Neural-network predictions for known or invented materials.

| compound | symmetry | functional | WF [eV] |
|---|---|---|---|
| Ag5Zn6(011) surface | Immm | ML-r2SCAN meta-GGA | 4.28 |